## monolayer ZrS3 on ZrSiSe
ML-r²SCAN+rVV10 results
unrelaxed work of adhesion: 0.3 J m⁻²

## monolayer SnS on Cu(100)
ML-r²SCAN+rVV10 results
unrelaxed work of adhesion: 1.1 J m⁻²

## Pt(110) contact to 1L arsenene
ML-r²SCAN+rVV10 results
unrelaxed work of adhesion: 2.7 J m⁻²

## ZrC(100) contact to 1L SnS
ML-r²SCAN+rVV10 results
unrelaxed work of adhesion: 0.9 J m⁻²